Predictions of a model fitted to DFT for real and hypothetical materials.

Ba2InTiO6 (Fm-3m) by ML-r²SCAN => estimated band gap 0.0 eV
Sc3Mn2N6 (I4/mmm) by ML-HSE06 => estimated band gap 0.0 eV
SrHfO3 (Pnma), Mn on Hf's site by ML-r2SCAN with HSE06 band edges (remark: further charges may be stable) => transition level above valence band (+1/0) 1.1 eV
Se (I4/mmm), dilute Ga solute by ML-r²SCAN => heat of solution from its element -0.9 eV
PbAl$_{2}$Sb$_{2}$O$_{7}$ (R32) by ML-r²SCAN => static dielectric constant 11
Be2Fe3Br3F22 (P1) by ML-r2SCAN+rVV10 => hole mass 33 m_e
HfPd$_{6}$Ge (P4/mmm) by ML-r²SCAN => estimated band gap 0.0 eV
SrCa$_{2}$MnSn$_{2}$ (P2$_{1}$/c) by ML-HSE06 => estimated band gap 0.6 eV